formula, space group, case, method, remark, result
Ba3ScBi2O9, P-3m1, -, ML-r²SCAN, -, shear modulus 81 GPa
Tl2HgS2, R-3m, -, ML-r2SCAN+rVV10, -, hole mass 0.51 m_e
BC35N2, Cm, "neutral N vacancy, N-rich", ML-r²SCAN, -, formation energy 2.89 eV
non-crystalline Sb₁₇P₁₂S₃₉Se₃₂, -, -, ML-r2SCAN+D3, a learned potential made the glass, estimated gap without tail states 1.55 eV
amorphous Y34Ta34As27Sc5 oxynitride with 40% N, -, -, ML-r²SCAN, a learned potential made the glass, estimated gap with tail states 2.70 eV
RbPbPSe₄, P2₁/m, -, ML-r2SCAN+rVV10, -, formation energy -0.67 eV/atom
(111̄)-oriented TlGeCl₃ surface, Pc, -, ML-r2SCAN+rVV10, -, surface energy 0.21 J/m2
Ru₂Si/AlGaSb₂ (001) interface, -, -, ML-r²SCAN, -, interface energy 0.83 J/m²
(110)-oriented Ni₂FeSi surface, P4/mmm, -, ML-RPBE, -, adsorption energy of CO by RPBE -1.52 eV
CuZn (110) on top of CaO (001), -, -, ML-r2SCAN+rVV10 with HSE06 band edges, -, electron barrier 2.93 eV
(210)-oriented Mg₉Mo₂IrPdRh₆ surface, P4/mmm, -, ML-r²SCAN, -, adsorption energy of OH by r2SCAN -1.66 eV
tetragonal TlInTe₂ (110) on a L-Mg₂NF (001) substrate, -, -, ML-r2SCAN+rVV10 with HSE06 band edges, -, valence offset (film less substrate) 0.90 eV